Estimates for ideal, clean interfaces

ML-predicted r2SCAN+rVV10 gives P4/ncc Sr$_3$SiO$_5$(101) with an I4/mcm Zr$_2$Si(001) overlayer (remark: this method failed a lab check: work of separation) an ideal work of separation of 1.8 J/m2.

ML-predicted r2SCAN+rVV10 gives Pm$\bar{3}$m HoHg(110) with a P6$_3$/mmc Ti$_2$InN(0001) overlayer an ideal work of separation of 3.2 J/m2.

ML-predicted r2SCAN+rVV10 predicts that Pna2$_1$ BiInO$_3$(110) with a P4/mmm Sr$_2$Nb$_5$O$_9$(001) overlayer (remark: this method failed a lab check: work of separation) has an ideal work of separation of 1.2 J/m2.

ML-predicted r2SCAN+rVV10 gives Pm$\bar{3}$m SrTiO$_3$(110) with a Pnma SrNbO$_3$(100) overlayer (remark: this method failed a lab check: work of separation) an ideal work of separation of 3.1 J/m2.

ML-predicted r2SCAN+rVV10 gives P6/mmm FeSn(10$\bar{1}$0) with a P2$_1$/m ZrTe$_3$(001) overlayer an ideal work of separation of 0.6 J/m2.

ML-predicted r2SCAN+rVV10 predicts that P2$_1$/m ZrSe$_3$(001) with a C2/m Nb$_2$Se(100) overlayer (remark: this method failed a lab check: work of separation) has an ideal work of separation of 1.3 J/m2.

ML-predicted r2SCAN+rVV10 gives Pm$\bar{3}$m VIr$_3$(110) with a Fd$\bar{3}$m TiW(110) [bcc (110)] overlayer an ideal work of separation of 5.8 J/m2.

ML-predicted r2SCAN+rVV10 gives P2$_1$/m Ta$_2$Se$_3$(10$\bar{1}$) with a P$\bar{6}$m2 LiPd(0001) overlayer an ideal work of separation of 1.6 J/m2.

ML-predicted r2SCAN+rVV10 predicts that Cmcm YSi(010) on P6/mmm NbAu2(11-20) has an ideal work of separation of 2.6 J/m2.

ML-predicted r2SCAN+rVV10 gives P-3m1 CaMg2N2(10-11) on I-42d CuGaSe2(101) an ideal work of separation of 0.9 J/m2.

ML-predicted r2SCAN+rVV10 predicts that C2/c Nb2O5(001) on Pna21 MgSiN2(100) has an ideal work of separation of 1.7 J/m2.

ML-predicted r2SCAN+rVV10 predicts that Im$\bar{3}$m Na(110) with a Cmcm TiSi$_2$(021) overlayer has an ideal work of separation of 1.4 J/m2.